Surrogate-model predictions for materials that may not exist (not calculations):

When LiYWF8 (space group I-4) is calculated with ML-r2SCAN+U, the hole mass is 22.5 m_e.
When Li7Si3GeF21 (space group P321) is calculated with ML-r2SCAN+rVV10, the hole mass is 10.8 m_e.